Machine-learning estimates, not calculations

ML-predicted r²SCAN+rVV10 predicts that bcc Cr (100) on top of orthorhombic Sr3As4 (110) (remark: this method failed a lab check: work of separation) has a work of separation per unit area of 2.2 J/m².
ML-predicted r²SCAN+rVV10 predicts that Heusler Co2MnSn (100) on top of hexagonal AlN (10-10) (remark: this method failed a lab check: work of separation) has a work of separation per unit area of 2.8 J/m².
ML-predicted r²SCAN+rVV10 gives hexagonal Cd (10-11) on top of tetragonal Sn (101) a work of separation per unit area of 1.1 J/m².
ML-predicted r²SCAN+rVV10 gives rutile IrO2 (100) on top of rhombohedral SrCN2 (01-12) (remark: this method failed a lab check: work of separation) a work of separation per unit area of 1.3 J/m².
ML-predicted r²SCAN+rVV10 gives P-3m1 Co2AlSi2(01-11) on P4/nmm PbClF(001) (remark: this method failed a lab check: work of separation) a work of separation per unit area of 0.4 J/m².
ML-predicted r²SCAN+rVV10 gives hexagonal LaZn5 (10-10) on top of orthorhombic PtSi (011) a work of separation per unit area of 2.8 J/m².
ML-predicted r²SCAN+rVV10 predicts that Pm-3m HoTl(110) on P-4m2 HgCdTe2(112) [zincblende (110)] (remark: this method failed a lab check: work of separation) has a work of separation per unit area of 1.4 J/m².
ML-predicted r²SCAN+rVV10 gives rhombohedral Sb (0001) on top of tetragonal NbP (103) a work of separation per unit area of 0.9 J/m².